Surrogate-model predictions

α-Al2O3 (R-3c), As on O's site next to Na on Al's site by ML-estimated HSE06 (remark: shallow levels aren't counted) => transition level above valence band (+3/+1) 1.75 eV
monoclinic HfO₂, Cu–W complex (Cuᵢ–W_Hf) by ML-estimated HSE06 => binding energy (positive if they attract) (between neutral defects) 0.96 eV
CSi (P6₃mc), Taᵢ diffusion, 4H, 1+ charge state by ML-r2SCAN => migration barrier 2.4 eV
C (Fd3̄m), interstitial vanadium diffusion, diamond-cubic, 1- charge state by ML-predicted HSE06 => migration barrier 3.08 eV